# Learned estimates of DFT results for known or invented materials

Calculations on hexagonal uranium monobismuthide (UBi) in P63/mmc with ML-r2SCAN+rVV10 yield an optical dielectric constant (real part, 633 nm) of 9.5.

Calculations on triclinic Ge9 Rh7 Ru1 Te14 V5 in P-1 with ML-r2SCAN yield an atomisation energy per atom of 4.15 eV/atom.